Machine-learning estimates, not calculations

{"compound": "face-centered cubic Ni (111) on orthorhombic NiSi (011)", "method": "ML-estimated r2SCAN+rVV10", "interface separation energy [J/m^2]": 3.67}